Estimated by a model fitted to DFT

| Formula | Method | Remark | Result |
|---|---|---|---|
| Pm$\bar{3}$m ScRh$_3$(111)/Imm2 Cu$_2$GeTe$_3$(121) | ML-r²SCAN+rVV10 | - | separation work 2.7 J m-2 |
| Pm$\bar{3}$m KMgH$_3$(110)/Fm$\bar{3}$m MgSe(100) | ML-r²SCAN+rVV10 | - | separation work 0.7 J m-2 |
| C2/m Nb6C5(11-1) on Fm-3m DyH2(111) | ML-r²SCAN+rVV10 | - | separation work 2.4 J m-2 |
| I4/m Hf$_5$Te$_4$(110)/Pm$\bar{3}$m ScRh$_3$(100) | ML-r²SCAN+rVV10 | - | separation work 2.8 J m-2 |
| I4$_1$/a BaWO$_4$(001)/Ibam SiS$_2$(010) | ML-r²SCAN+rVV10 | - | separation work 0.3 J m-2 |
| Cmcm ZrSi$_2$(001)/Pnnm FeSe$_2$(010) | ML-r²SCAN+rVV10 | this method failed a lab check: work of separation | separation work 1.6 J m-2 |
| Fdd2 PtF$_4$(010)/Fm$\bar{3}$m AgCl(100) | ML-r²SCAN+rVV10 | - | separation work 0.7 J m-2 |
| Ir(001) on Nb2C(0001) (anti-CdI2 structure) | ML-r²SCAN+rVV10 | this method has passed no lab check, and failed one on pairs that react | ideal work of separation (W$_{sep}$) 7 J m-2 |
| Ama2 Sr$_2$SnS$_4$(100)/P2$_1$2$_1$2$_1$ ZnO$_2$H$_2$(001) | ML-r²SCAN+rVV10 | - | separation work 0.7 J m-2 |
| P6$_3$/mmc Hf(0001)/R$\bar{3}$c IrF$_3$(0001) | ML-r²SCAN+rVV10 | this method failed a lab check: work of separation | separation work 5.8 J m-2 |
| Pbam Y$_4$C$_5$(110)/Fm$\bar{3}$m Pb(100) | ML-r²SCAN+rVV10 | - | separation work 1.4 J m-2 |
| F-43m AlAs(111)A on P-3m1 Ge2As2Te5(0001) | ML-r²SCAN+rVV10 | - | separation work 0.6 J m-2 |
| GaN(11$\bar{2}$0) (wurtzite structure)/Sr(111) interface | ML-r²SCAN+rVV10 | this method failed its lab check | ideal work of separation (W$_{sep}$) 1.7 J m-2 |
| Fm-3m Pt(110) on P41212 TeO2(110) | ML-r²SCAN+rVV10 | this method failed a lab check: work of separation | separation work 1.3 J m-2 |
| I4/mmm TiH$_2$(101)/R$\bar{3}$m Sb(0001) | ML-r²SCAN+rVV10 | - | separation work 0.8 J m-2 |
| Pna2$_1$ LiB$_3$O$_5$(100)/P4$_2$/mnm MnO$_2$(100) | ML-r²SCAN+rVV10 | - | separation work 1.3 J m-2 |
| I4/m Zr$_5$Te$_4$(110)/C2/m Hf$_2$Te(001) | ML-r²SCAN+rVV10 | - | separation work 1.5 J m-2 |
| I4/mmm VNi$_3$(001)/P4/mmm FePt(001) | ML-r²SCAN+rVV10 | - | separation work 5.6 J m-2 |
| MoB$_2$(01$\bar{1}$2) (rhombohedral MoB$_2$ structure)/Sb(0001) interface | ML-r²SCAN+rVV10 | this method has passed no lab check, and failed one on pairs that react | ideal work of separation (W$_{sep}$) 1.4 J m-2 |
| I4/m Nb$_4$N$_5$(001)/Pm$\bar{3}$m LaPd$_3$(100) | ML-r²SCAN+rVV10 | - | separation work 2.5 J m-2 |
| I4/mcm Ir$_3$Si(110)/F$\bar{4}$3m BN(110) | ML-r²SCAN+rVV10 | this method failed a lab check: work of separation | separation work 2.1 J m-2 |
| P2$_1$/m HfTe$_3$(001)/P4/nmm NaMgAs(001) | ML-r²SCAN+rVV10 | this method failed a lab check: work of separation | separation work 0.4 J m-2 |
| F$\bar{4}$3m YPtSb(110)/P3$_1$21 Se(10$\bar{1}$0) | ML-r²SCAN+rVV10 | - | separation work 1.2 J m-2 |
| I4/mmm ZrAl$_3$(001)/P6/mmm CoSn(10$\bar{1}$0) | ML-r²SCAN+rVV10 | - | separation work 2.9 J m-2 |
| P6$_3$/mmc Ti(10$\bar{1}$0)/I4/mcm RbN$_3$(100) | ML-r²SCAN+rVV10 | this method failed a lab check: work of separation | separation work 1.1 J m-2 |
| Fd-3m NdPt2(110) on C2/m Sr2Ru3O10(10-1) | ML-r²SCAN+rVV10 | - | separation work 4 J m-2 |
| P6$_3$/mmc PtSb(10$\bar{1}$0)/P4/nmm PbClF(001) | ML-r²SCAN+rVV10 | this method failed a lab check: work of separation | separation work 0.3 J m-2 |
| Zr(0001) on B-ended MgB2(10−14) (aluminium diboride structure) | ML-r²SCAN+rVV10 | this method has passed no lab check, and failed one on pairs that react | ideal work of separation (W$_{sep}$) 3.5 J m-2 |
| P6$_3$/mmc Lu(0001)/P4$_2$/nmc HfO$_2$(101) | ML-r²SCAN+rVV10 | this method failed a lab check: work of separation | separation work 2.6 J m-2 |
| Pm-3m HoHg(110) on Fm-3m Ni(100) | ML-r²SCAN+rVV10 | - | separation work 3.3 J m-2 |
| Pmmn Ag$_3$Sn(100)/Fddd TiGe$_2$(111) | ML-r²SCAN+rVV10 | - | separation work 1.3 J m-2 |
| NbB(010) (CrB structure)/RuAl(110) interface | ML-r²SCAN+rVV10 | this method has passed no lab check, and failed one on pairs that react | ideal work of separation (W$_{sep}$) 4.5 J m-2 |